Estimates, from a fitted model

Columns: ML-estimated volume per atom [Å³]; ML-estimated elastic modulus E [GPa]
Na2Pb4O9: 14.3 90
LaTeBrO3: 19.1 61
La0.92Pr0.08 [P63/mmc]: 37 37.4
BaW(PO4)2: 14.0 91
CaBa2As2: 34 45.5
GdC5O8: 14.4 37.4
MnP3H4O6Br: 13.5 39.4
Ba5Er2HfLa2O13: 17.7 131
Li2Re3H3C3S4O6: 15.4 33.0
Tb2Mn2SO7: 13.2 120
BiTeF: 26 34.4
HoAgP2: 18.6 125
BaTbMn4O7: 13.1 139
BaY2O4: 15.6 158
Bi4SnH6Au2C6: 16.8 33.3
Mo3N2O2: 10.9 301
Nd0.04Gd0.96S1.007O0.015: 22 119
Tm3Ga2SiPt3: 18.4 134
Tl4Cu: 25 23.6
CuTi3S6: 18.0 91
SrIn2S2: 27 54
K2NiH2Br4O [Pnma, no. 62]: 23 20.0
La2SnS5: 22 88
YbZn2Bi2: 27 49.7